# Output of a DFT surrogate for materials that may not exist

Calculations on Rb2Y2HfS6 (C2/m) with ML-r2SCAN+rVV10 yield an estimated direct band gap with SOC of 2.81 eV.
With ML-r2SCAN+rVV10, we obtain for K₃SbCl₆ (P4₂/m) an estimated direct band gap with SOC of 3.58 eV.
With ML-GW (G₀W₀@r2SCAN), we obtain for GeRh₂Se₄O₁₆ (P-1) an estimated direct band gap with SOC of 3.38 eV.
With ML-HSE06 hybrid DFT, we obtain for La3H7Cl2NO2Pb (P21/c) an estimated direct band gap with SOC of 3.42 eV.